compound  symmetry  case  method  result
TiRa3S5  I4/mcm  at 300 K  ML-r2SCAN+rVV10  κ_lat without phonon-isotope scattering 0.82 W m⁻¹ K⁻¹
CrGeTeO6  P4_2nm  at 300 K  ML-r2SCAN+U  κ_lat without phonon-isotope scattering 31.0 W m⁻¹ K⁻¹
Mg3Hf2BaO8  Pmmm  at 300 K  ML-r2SCAN  κ_lat without phonon-isotope scattering 4.9 W m⁻¹ K⁻¹
Ra3P2O8  P4_2/nnm  at 300 K  ML-r2SCAN  κ_lat without phonon-isotope scattering 1.54 W m⁻¹ K⁻¹
Sn2InCuIr2Ta2Hf  Imm2  -  ML-r2SCAN  isotope-pure κph at T = 300 K, averaged over directions (BTE, r2SCAN) 10.0 W m⁻¹ K⁻¹
Cr2MoSi6  C222  at 300 K  ML-r2SCAN  κ_lat without phonon-isotope scattering 19.8 W m⁻¹ K⁻¹
Rh2Al4O9  P6_3/mcm  -  ML-r2SCAN  isotope-pure κph at T = 300 K, averaged over directions (BTE, r2SCAN) 31.6 W m⁻¹ K⁻¹
LaZn9As3P4  Imm2  at 300 K  ML-r2SCAN+rVV10  κ_lat without phonon-isotope scattering 1.46 W m⁻¹ K⁻¹
InLi6N3  Cc  at 300 K  ML-r2SCAN  κ_lat without phonon-isotope scattering 3.19 W m⁻¹ K⁻¹
Zn3MgCsP3  P3m1  -  ML-r2SCAN  isotope-pure κph at T = 300 K, averaged over directions (BTE, r2SCAN) 2.55 W m⁻¹ K⁻¹
MnMg2P2Se6  P2_1  at 300 K  ML-r2SCAN  κ_lat without phonon-isotope scattering 2.06 W m⁻¹ K⁻¹
BiLi2Na  P6_3  at 300 K  ML-r2SCAN+rVV10  κ_lat without phonon-isotope scattering 1.75 W m⁻¹ K⁻¹
Ga24SbP7O48  P-1  at 300 K  ML-r2SCAN+U  κ_lat without phonon-isotope scattering 1.82 W m⁻¹ K⁻¹
TlNa2BO4  I-4  -  ML-r2SCAN  isotope-pure κph at T = 300 K, averaged over directions (BTE, r2SCAN) 2.56 W m⁻¹ K⁻¹
LiTlNpS3  Cmcm  -  ML-r2SCAN  isotope-pure κph at T = 300 K, averaged over directions (BTE, r2SCAN) 1.48 W m⁻¹ K⁻¹
SnZrO3  R-3  -  ML-r2SCAN+rVV10  isotope-pure κph at T = 300 K, averaged over directions (BTE, r2SCAN) 9.0 W m⁻¹ K⁻¹
Sn2Zn4Gd6O17  Fd-3m  at 300 K  ML-r2SCAN  κ_lat without phonon-isotope scattering 4.5 W m⁻¹ K⁻¹
Ga3Li3NaH13  P2_1  -  ML-r2SCAN  isotope-pure κph at T = 300 K, averaged over directions (BTE, r2SCAN) 1.08 W m⁻¹ K⁻¹
V2TaRb3TeSe2O18  P3  -  ML-r2SCAN  isotope-pure κph at T = 300 K, averaged over directions (BTE, r2SCAN) 0.91 W m⁻¹ K⁻¹
NiSr3P2  Pnma  -  ML-r2SCAN  isotope-pure κph at T = 300 K, averaged over directions (BTE, r2SCAN) 1.90 W m⁻¹ K⁻¹
Ba3Lu2O6  I4/mmm  at 300 K  ML-r2SCAN  κ_lat without phonon-isotope scattering 2.54 W m⁻¹ K⁻¹
VAgRb2S4  Fddd  at 300 K  ML-r2SCAN+rVV10  κ_lat without phonon-isotope scattering 0.50 W m⁻¹ K⁻¹
ordered Mg0.25Zn0.75Se  P-43m  -  ML-r2SCAN  isotope-pure κph at T = 300 K, averaged over directions (BTE, r2SCAN) 13.7 W m⁻¹ K⁻¹
SnSr2  Pnma  at 300 K  ML-r2SCAN  κ_lat without phonon-isotope scattering 1.05 W m⁻¹ K⁻¹
SrAu3(AsO4)3  Imma  at 300 K  ML-r2SCAN+U  κ_lat without phonon-isotope scattering 2.12 W m⁻¹ K⁻¹
hexagonal NdO3H3  -  -  ML-r2SCAN  isotope-pure κph at T = 300 K, averaged over directions (BTE, r2SCAN) 4.4 W m⁻¹ K⁻¹
TaAl2SbO8  Imm2  at 300 K  ML-r2SCAN+rVV10  κ_lat without phonon-isotope scattering 21.4 W m⁻¹ K⁻¹
SnLi4Cs2As4  P2_1  temperature: 300  ML-r2SCAN  isotope-pure κph at T = 300 K, averaged over directions (BTE, r2SCAN) 0.79 W m⁻¹ K⁻¹
TlKS3  Cmc2_1  -  ML-r2SCAN  isotope-pure κph at T = 300 K, averaged over directions (BTE, r2SCAN) 0.54 W m⁻¹ K⁻¹
Sr3B2O6  R-3c  at 300 K  ML-r2SCAN  κ_lat without phonon-isotope scattering 1.40 W m⁻¹ K⁻¹
Ge3Se  P-4m2  -  ML-r2SCAN  isotope-pure κph at T = 300 K, averaged over directions (BTE, r2SCAN) 11.4 W m⁻¹ K⁻¹
ordered Ba0.875Sr0.125Al0.125Ga0.875SnH  P2_1  at 300 K  ML-r2SCAN  κ_lat without phonon-isotope scattering 1.59 W m⁻¹ K⁻¹